La2IrGa3 in P63/mmc
functional: ML-DFT-r2SCAN
mass per unit volume: 9.06 g cm⁻³

Rb3Sr9Bi4Br15 in P42/m
functional: ML-r²SCAN+rVV10
effective hole mass parallel to the ab plane: 4.6 m0

Nb12Cu9NiIr3Pt15 in P4mm
functional: ML-DFT-r2SCAN
energy of cohesion: 6.11 eV atom⁻¹

MnPt(110) (P4/mmm)/GaN(0001)A (P63mc)
functional: ML-r²SCAN+rVV10 with HSE06 band edges
remark: this method failed a lab check
p-type barrier height: 1.78 eV

CaLaNTe in Pmn21, T = 300 K
functional: ML-DFT-r2SCAN
Λ_median of heat-carrying phonons: 20.0 nm

NiPdAu in P4/nmm
functional: ML-DFT-r2SCAN
spectral reflectance R(λ) at 633 nm: 69.0 %

Mg3Zr3Co2Rh2Au6 in I4/mcm
functional: ML-DFT-r2SCAN
estimated energy gap including spin-orbit interaction: 0.00 eV

Zr3Mn2Al6 in Pmmn
functional: ML-DFT-r2SCAN
relative change in magnetic moment per unit volumetric strain, (dM/M)/(dV/V): 1.28